Machine-learning estimates, not calculations

crystal	space group	case	theory	remark	result
bulk hexagonal BN	-	nearest-neighbor pair of Ga replacing a N atom and C on the N site	ML-estimated HSE06	-	binding energy with pair and constituents neutral 1.52 eV
SiC	P63mc	Ta migration by the interstitial mechanism, 4H, charge +2	estimated r2SCAN	-	migration energy 2.24 eV
MgO	Fm-3m	one Cu atom in an interstitial position with the F_O substitutional defect as its nearest neighbour	surrogate HSE06	-	energy gain upon F_O(+1) + Cu_i(+2) → F_O–Cu_i(+3) -0.86 eV
silicon	-	single Mn interstitial immediately neighbouring Pt at a site normally held by Si	ML-predicted HSE06	-	binding energy (attraction positive) for Pt_Si(-1) + Mn_i(0) → Pt_Si–Mn_i(-1) 1.46 eV
alpha-Al2O3	R-3c	substitutional carbon on the aluminum sublattice paired with a sulfur atom occupying an oxygen site	estimated HSE06	-	binding energy (positive if they attract) (Fermi level at the conduction band's bottom) 3.19 eV
quartz-type GeO2	-	Cu_i defect as a nearest neighbour of K at a site normally held by Ge	ML-HSE06	-	complex binding energy with E_F at mid-gap 2.82 eV
monoclinic HfO2	P21/c	Sr_Hf-Cr_i complex	ML-estimated HSE06	shallow levels aren't counted	E_C − ε(-2/-3) 0.35 eV
2H-WSe2	-	Ba on W's site next to N on Se's site	estimated HSE06	shallow levels aren't counted	thermodynamic -1/-2 level above the valence band 0.99 eV
bixbyite In2O3	Ia-3	Mo_In-Sr_In pair	ML-predicted HSE06	-	binding energy (positive if they attract) (Mo_In(+3) + Sr_In(-1) → Mo_In–Sr_In(+2)) 1.35 eV
Hf0.5Zr0.5O2 in hafnia's polar orthorhombic form, with Hf and Zr in alternate (001) planes	-	one Co atom in an interstitial position immediately neighbouring Ta occupying one Hf site	ML-estimated HSE06	-	binding energy when E_F lies at mid-gap 0.03 eV
anatase (TiO2)	-	nearest-neighbor pair of a Na atom at an interstitial site and interstitial N	estimated HSE06	-	binding energy (positive if they attract) (between neutral defects) 1.39 eV
wurtzite AlN	P63mc	single Sn atom replacing Al in the first coordination shell of Fe at a site normally held by Al	ML-estimated HSE06	shallow levels aren't counted	(+1/0) level measured from the valence band maximum 2.75 eV
GaP	-	interstitial Ca atoms in the +2 charge state, zinc-blende	ML-r2SCAN	-	migration barrier 1.46 eV
zircon-type HfSiO4	-	substitutional In on the Si site with the V_Hf defect as its nearest neighbour	surrogate HSE06	-	binding energy (attraction positive) for In_Si(-1) + v_Hf(-3) → In_Si–v_Hf(-4) 0.1 eV
rhombohedral YOF	-	+4 state of the Hf interstitial	ML-r2SCAN	-	migration enthalpy 2.14 eV
Y3Al5O12	Ia-3d	diffusing Ru interstitials in the +4 charge state, garnet	ML-estimated r2SCAN	-	migration energy 1.48 eV